Surrogate-model predictions

cubic CoGa(110) with a tetragonal Y₂BiO₂(101) overlayer was studied in ML-r2SCAN+rVV10, where its interface separation energy equals 1.37 J/m2. Within ML-r2SCAN+rVV10, Tl(0001) on an orthorhombic perovskite-structured SrSnO₃(001) substrate (remark: this method failed a lab check: a work of adhesion's change between two substrates) is found to have a work of interfacial separation per unit area of 0.89 J/m2. Within ML-r2SCAN+rVV10, tetragonal TaNi₂(001) with a tetragonal CoGa₃(001) overlayer is found to have an interface separation energy of 3.83 J/m2. Im-3m Cr(100) on Pnma Sr2Si(001) was studied in ML-r2SCAN+rVV10 (remark: this method failed a lab check: work of separation), where its interface separation energy equals 1.44 J/m2. Within ML-r2SCAN+rVV10, P-3m1 Sb2Te(0001) on Fm-3m Mg2Ge(111) (remark: this method failed a lab check: work of separation) is found to have an interface separation energy of 0.72 J/m2. Within ML-r2SCAN+rVV10, P63/mcm Hf5Si3(10-10) on R-3c LaCuO3(11-20) is found to have an interface separation energy of 7.07 J/m2. Within ML-r2SCAN+rVV10, tetragonal CaWO₄(001) with a tetragonal Rb₂HgO₂(110) overlayer is found to have an interface separation energy of 0.48 J/m2. Within ML-r2SCAN+rVV10, cubic Cu(110) with a cubic ZrRh₃(110) overlayer is found to have an interface separation energy of 3.72 J/m2. Within ML-r2SCAN+rVV10, trigonal SrMg₂N₂(0001) with a tetragonal Hf₂Ge(112) overlayer (remark: this method failed a lab check: work of separation) is found to have an interface separation energy of 2.12 J/m2. rhombohedral Ti₂O₃(11-20) with a hexagonal Ru(10-11) overlayer was studied in ML-r2SCAN+rVV10, where its interface separation energy equals 3.08 J/m2. Within ML-r2SCAN+rVV10, orthorhombic SrN₆(011) with a cubic PbS(110) overlayer is found to have an interface separation energy of 0.48 J/m2. tetragonal Pt₂Si(101) with a monoclinic CoGe(100) overlayer was studied in ML-r2SCAN+rVV10, where its interface separation energy equals 2.67 J/m2. Within ML-r2SCAN+rVV10, rhombohedral KLaO₂(0001) with an orthorhombic Ca₂SnO₄(101) overlayer is found to have an interface separation energy of 0.45 J/m2. Within ML-r2SCAN+rVV10, cubic BP(110) with a cubic YbIn(110) overlayer (remark: this method failed a lab check: work of separation) is found to have an interface separation energy of 2.02 J/m2. cubic YB₆(111) with a hexagonal Be(0001) overlayer was studied in ML-r2SCAN+rVV10, where its interface separation energy equals 2.57 J/m2. Within ML-r2SCAN+rVV10, cubic SrTe(100) with a hexagonal Nb₃S₄(11-20) overlayer (remark: this method failed a lab check: work of separation) is found to have an interface separation energy of 0.38 J/m2. Ag(001) on a Sc-ended aluminium diboride-structured ScB₂(11−21) substrate was studied in ML-r2SCAN+rVV10 (remark: this method has passed no lab check, and failed one on pairs that react), where its work of interfacial separation per unit area equals 1.84 J/m2. Within ML-r2SCAN+rVV10, tetragonal AuI(001) with a cubic LaS(100) overlayer (remark: this method failed a lab check: work of separation) is found to have an interface separation energy of 0.69 J/m2. tetragonal Ba₃In₂O₆(001) with a rhombohedral Ni₃Se₂(10-11) overlayer was studied in ML-r2SCAN+rVV10 (remark: this method failed a lab check: work of separation), where its interface separation energy equals 1.07 J/m2. Within ML-r2SCAN+rVV10, R32 Ni3S2(01-12) on I41/amd WB(001) is found to have an interface separation energy of 3.58 J/m2. Within ML-r2SCAN+rVV10, tetragonal Pd₄S(001) with a cubic TmIn₃(100) overlayer is found to have an interface separation energy of 3.54 J/m2. Within ML-r2SCAN+rVV10, cubic NdHg(110) with a cubic HfW₂(111) overlayer is found to have an interface separation energy of 3.31 J/m2. Within ML-r2SCAN+rVV10, Fm-3m PrH2(111) on Pm-3m YZn(111) is found to have an interface separation energy of 1.58 J/m2. hexagonal LaCu₂(0001) with a tetragonal MoO₂(100) overlayer was studied in ML-r2SCAN+rVV10, where its interface separation energy equals 2.54 J/m2. P63mc Ru7B3(10-10) on P63/mmc Mg(10-11) was studied in ML-r2SCAN+rVV10, where its interface separation energy equals 3.43 J/m2. Within ML-r2SCAN+rVV10, Fm-3m BaS(100) on P63mc CdSe(10-10) is found to have an interface separation energy of 0.59 J/m2. orthorhombic SrIn₂O₄(001) with a cubic GaP(110) overlayer was studied in ML-r2SCAN+rVV10, where its interface separation energy equals 1.13 J/m2. tetragonal TaRu(111) with a cubic HfMo₂(100) overlayer was studied in ML-r2SCAN+rVV10, where its interface separation energy equals 5.2 J/m2. Within ML-r2SCAN+rVV10, orthorhombic MoGe₂(001) with a cubic HgPo(110) overlayer is found to have an interface separation energy of 2.07 J/m2. cubic ScSb(100) with a cubic ZrRu(111) overlayer was studied in ML-r2SCAN+rVV10, where its interface separation energy equals 2.68 J/m2. cubic Nb(111) with a tetragonal TaAs(101) overlayer was studied in ML-r2SCAN+rVV10, where its interface separation energy equals 3.69 J/m2. Within ML-r2SCAN+rVV10, R-3m RbTmO2(10-14) on I-42d CuGaSe2(101) is found to have an interface separation energy of 0.61 J/m2.